RbY2InSe4 (P-6m2) by ML-r2SCAN+rVV10 -> conduction-band effective mass parallel to the ab plane 0.67 m_0
K₂MoSe₄ (No. 61) by ML-r2SCAN+rVV10 -> energy difference between the first and second conduction bands 0.00 eV
YB₁₂(111) on top of LaS(100), coincidence cell 2 by ML-r2SCAN+rVV10 -> Φ(film) − Φ(substrate) 3.53 eV
Ta5Au6C4 (P-3m1) by ML-DFT (r2SCAN) -> longitudinal sound velocity 4.34 km s⁻¹
La2ZrGa6 (P6/mmm) by ML-DFT (r2SCAN) -> second-order elastic constant C12 44 GPa
HfGe₂S₆ (No. 15), 300 K by ML-DFT (r2SCAN) -> lattice contribution to the thermal conductivity 1.90 W/m·K
BaCaAs₂O₇ (No. 43) by ML-hybrid DFT (HSE06) -> αel 15.2 Å³ per formula unit
SeSbP2 (Cm) by ML-r2SCAN+rVV10 -> reflectance (λ = 550 nm) 43.6 %